Surrogate-model predictions

| Compound | Theory | Remark | Work of separation [J/m²] |
|---|---|---|---|
| I4/mcm Ta2Ni(110) on Pnma Ni2Si(100) | surrogate r2SCAN+rVV10 | - | 5.1 |
| P4/mmm FePt(100) on P21212 Pd7Se4(100) | surrogate r2SCAN+rVV10 | - | 2.9 |
| α-ZnAl2S4(110) on top of cubic Rb2SnCl6(110) | surrogate r2SCAN+rVV10 | - | 0.3 |
| NiAl(110) on B-terminated CuAl2-structured Ta2B(001) | surrogate r2SCAN+rVV10 | this method has passed no lab check, and failed one on pairs that react | 3.6 |
| hexagonal AlB2(10-12) on top of α-Pt2Si(101) | surrogate r2SCAN+rVV10 | - | 2.6 |
| tetragonal Hf2Ge(112) on top of rhombohedral Pt2Te3(0001) | surrogate r2SCAN+rVV10 | - | 1.9 |
| cubic YB12(100) on top of cubic FeS2(100) | surrogate r2SCAN+rVV10 | this method failed a lab check: work of separation | 1.9 |
| cubic Pd13Te3(111) on top of hexagonal Be(0001) | surrogate r2SCAN+rVV10 | - | 3.4 |
| rock-salt InTe(100) on top of tetragonal CdSnAs2(110) | surrogate r2SCAN+rVV10 | this method failed a lab check: work of separation | 0.6 |
| Im-3m W(111) on P-3m1 AgScSe2(10-10) | surrogate r2SCAN+rVV10 | this method failed a lab check: work of separation | 2.4 |
| fcc Au(100) on top of rhombohedral Ni3Se2(10-11) | surrogate r2SCAN+rVV10 | - | 1.5 |
| cubic VN(100) on top of monoclinic AlNbO4(001) | surrogate r2SCAN+rVV10 | this method failed a lab check: work of separation | 1 |